Machine-learning estimates, not calculations

Within ML-estimated r2SCAN+rVV10, R-3m Sb(01-15) on Fm-3m Au(111) is found to have a W_sep of 1.1 J/m2.

orthorhombic TiB (001) on top of cubic Pt (110) was studied in ML-estimated r2SCAN+rVV10, where its W_sep equals 5.5 J/m2.

Within ML-estimated r2SCAN+rVV10, monoclinic MoTe2 (001) on top of cubic Au (110) is found to have a W_sep of 1 J/m2.

C2/c Ta6S(100) on P63/mmc Re(0001) was studied in ML-estimated r2SCAN+rVV10, where its W_sep equals 4.4 J/m2.